Predictions of a model fitted to DFT for known or invented materials.

When Cu5Ga2La [Immm] is calculated with ML-r2SCAN meta-GGA, the highest plasma frequency is 5.74 eV.
We ran ML-r2SCAN meta-GGA on UCo4SnB2Pd3 [Pm-3m] and found that its permittivity at 633 nm (ε2) is 22.4.